interface of β-AlGaO3 with β-(AlxGa1−x)2O3 (x = 0.75) on β-Ga2O3(010); an ML model of a dielectric-dependent hybrid with spin–orbit coupling (remark: this method failed a lab check); electron barrier from the first layer into the second: 0.38 eV